A fitted model's guesses for known or invented materials.

[ML-r²SCAN+rVV10] monoclinic C16H16N2 (space group Cc): estimated VBM–CBM gap = 2.96 eV
[an ML model of a learned potential] glassy S-Si-As (39 at.% Si and 17 at.% As, balance S): ρ = 2.27 g/cm³
[an ML model of a learned potential] glassy As-Ge-Se-Te (26 at.% Ge, 17 at.% Se and 15 at.% Te, balance As): ρ = 4.78 g/cm³
[ML-r²SCAN+U] Ni6PdO8 (space group Fm-3m), (100) surface: surface energy σ = 1.18 J/m^2
[ML-HSE06] trigonal K2Mg2Zr2O7(10-10) surface (space group P-31m), from the bulk band edges: VBM depth below vacuum = 5.24 eV
[ML-r²SCAN+rVV10] ruthenium aluminide (110) on a Fe2P-structured palladium silicide (0001) substrate (remark: this method failed a lab check): reversible work per unit area to separate the interface into two free surfaces = 3.33 J/m^2
[ML-r²SCAN+rVV10 with HSE06 band edges] rhodium (111) on an alumina (0001) (corundum type) substrate: electron barrier height = 5.66 eV
[ML-r²SCAN+rVV10] rhombohedral Cd5SiSb2 (space group R-3m): estimated VBM–CBM gap = 0.00 eV
[ML-r2SCAN] CaYGe3 (space group P21/m), (10-3) surface: vacuum work function = 3.72 eV
[ML-r²SCAN+rVV10 with HSE06 band edges] Cu3Au(111) on ScPO4(100) (zircon structure): electron barrier height = 2.20 eV
[ML-r²SCAN+rVV10 with HSE06 band edges] cobalt (0001)/single-layer arsenene junction (remark: this method failed a lab check): electron barrier height = 0.74 eV
[ML-r2SCAN] monoclinic Li3MnZn8Ge3Au (space group C2): estimated VBM–CBM gap = 0.00 eV
[ML-r²SCANh] monoclinic W24Mg47H (space group C2): E_form = 0.15 eV/atom
[ML-r2SCAN] tetragonal Sr3TiZn4(111) surface (space group P4/mmm): vacuum work function = 2.84 eV
[ML-r²SCAN and r²SCAN+rVV10] rhombohedral GeP2Se6 (space group R3): electronic contribution to the dielectric constant = 9.7
[ML-r2SCAN] rhombohedral AlRhS3 (space group R3m), temperature: 300: isotopically pure average lattice thermal conductivity at 300 K (r2SCAN, BTE) = 41 W/(m K)
[ML-HSE06] Pb5Tc2O12 (space group Cmcm), N on O's site (remark: further charges may be stable): (-1/0) level relative to the valence band maximum = 0.80 eV
[ML-r2SCAN] glassy Ge-Te-As-Se (23 at.% Te, 12 at.% As and 3 at.% Se, balance Ge) (remark: a learned potential made the glass): static dielectric constant ε_0 = 25.9
[ML-r²SCAN+rVV10 with HSE06 band edges] CuPd(110) on Li2SiO3(100) (lithium metasilicate structure): electron barrier height = 3.69 eV
[ML-r²SCAN+rVV10] Pr2O2Te (space group I4/mmm): isotopically pure average lattice thermal conductivity at 300 K (r2SCAN, BTE) = 8.3 W/(m K)
[ML-r2SCAN] InAlAs2 (001) contacted by gold diantimonide: interface energy E_int = 0.67 J/m^2
[an ML model of a dielectric-dependent hybrid+SOC] PbHfxSn1−xO3 (x = 0.75)/lanthanum lutetium oxide heterojunction, (001) orientation, at the in-plane lattice constant of K0.5Ag0.5NbO3 (remark: this method failed a lab check): valence band offset ΔE_v (positive if lower in LaLuO3) = 0.09 eV
[ML-r2SCAN] rhombohedral Sr4Ti15Ge3N8O7 (space group R-3m): shear modulus G = 102 GPa
[ML-r²SCAN+rVV10 with HSE06 band edges] monoclinic Zn2Cd6Te4SeS3 (space group Pm), phosphorus-on-sulfur substitution (P_{S}), in the growth that favours it most (remark: further charges may be stable): defect formation energy at mid-gap = 0.40 eV
[ML-HSE06] Ca15SrHf4Ti12O48 (space group R3m): E_form = -3.29 eV/atom
[ML-r²SCAN+rVV10] monoclinic Al4As3N(100) surface (space group C2/m): surface energy σ = 0.74 J/m^2
[ML-r2SCAN] cubic K2HfTeO6 (space group Fm-3m), neutral hafnium vacancy (V_{Hf}), Hf-rich: defect formation energy = 16.29 eV
[ML-r²SCAN+U] tetragonal Al9FeRu2O18 (space group I-4m2) (remark: without LO-TO splitting): top zone-centre optical mode = 851 1/cm
[ML-r2SCAN] orthorhombic SrCaMgAsP(100) surface (space group Cmc2_1), from the bulk band edges: VBM depth below vacuum = 3.99 eV
[ML-r²SCAN+U] Cu2Co3O5 (space group P3m1): electronic contribution to the dielectric constant = 6.49
[ML-r²SCAN+D3] glassy Ge-Se-As (43 at.% Se and 13 at.% As, balance Ge) (remark: a learned potential made the glass): ΔE_f = -0.07 eV/atom
[ML-r²SCAN, quasi-harmonic to first order] tetragonal Ti5GeSb2 (space group I4/mcm): mean linear thermal expansion coefficient at 300 K from r2SCAN = 10.0 ppm/°C